1. In2 N4 W1 (#164): ML-r2SCAN density 7.19 g/cm³
2. (11-20)-oriented Cr1 Mn1 S7 Y3 surface (#173), from the bulk band edges: ML-HSE06 electron affinity 3.28 eV
3. Li1 Rh1 S1 Se1 (#160): ML-r2SCAN hole mass (in the ab plane) 1.46 m_e
4. Ba2 Cu1 O6 W1 (#167): ML-r2SCAN+U magnetisation 0.009 T
5. Br5 F25 N5 Re3 Ru2 (#14): ML-r2SCAN+rVV10 shifted to the HSE06 gap refractive index at 589 nm 1.89
6. Mn2Fe10Co3Ge5 (Pmm2): ML-r2SCAN interband ε2 (3 eV) 14.3
7. ZnSe/In₀.₃₁₂₅Ga₀.₆₈₇₅As₀.₈₇₅P₀.₁₂₅ heterojunction, strained to CdS₀.₄₃₇₅Se₀.₅₆₂₅ (110): ML-HSE06 + spin-orbit coupling estimated first layer's gap 1.38 eV
8. Ag2 Cl2 I1 Rb1 (#11): ML-r2SCAN+rVV10 density 4.68 g/cm³